Estimates, from a fitted model

// Sr3Hf2O7: ML-estimated enthalpy of formation is -3.6 eV/atom

// Co3Si2: ML-estimated enthalpy of formation is -0.47 eV/atom

// Li3AlSb2: ML-estimated enthalpy of formation is -0.46 eV/atom

// Ho6Te5: ML-estimated enthalpy of formation is -1.5 eV/atom